Surrogate-model predictions

According to ML-predicted r2SCAN+rVV10, AuSn(0001)/ZrTe(11-20) has an interface separation energy of 1.9 J m⁻².
According to ML-predicted r2SCAN+rVV10, CuAl2(211)/CaAg(010) has an interface separation energy of 1.8 J m⁻².
According to ML-predicted r2SCAN+rVV10, SmRh(100)/Pd3Te2(010) has an interface separation energy of 3 J m⁻².
According to ML-predicted r2SCAN+rVV10, Ta2GaC(0001)/YbSi2(10-11) has an interface separation energy of 3.7 J m⁻².
At the ML-predicted r2SCAN+rVV10 level, Pt2Si(101)/TiSi2(021) (Cmcm) shows an interface separation energy of 2.8 J m⁻².
At the ML-predicted r2SCAN+rVV10 level, P6/mmm ZrB2(10-11) on Im-3m W(111) shows an interface separation energy of 4 J m⁻².
At the ML-predicted r2SCAN+rVV10 level, V3Sn(111)/SnSe2(0001) (remark: this method failed a lab check: work of separation) shows an interface separation energy of 3.5 J m⁻².
At the ML-predicted r2SCAN+rVV10 level, YbPd(111)/ScSi(010) shows an interface separation energy of 2.7 J m⁻².
At the ML-predicted r2SCAN+rVV10 level, Pm-3m Sr3SnO(100) on Fd-3m YRh2(110) shows an interface separation energy of 2.2 J m⁻².
At the ML-predicted r2SCAN+rVV10 level, the corundum-structured In2O3(0001)/Cd(0001) interface (remark: this method failed a lab check: a work of adhesion's change between two substrates) shows a work of interfacial separation per unit area of 1.1 J m⁻².
According to ML-predicted r2SCAN+rVV10, TiN(100)/NdOCl(001) (remark: this method failed a lab check: work of separation) has an interface separation energy of 0.4 J m⁻².
According to ML-predicted r2SCAN+rVV10, Si(111)/AlP(111)B has an interface separation energy of 2.1 J m⁻².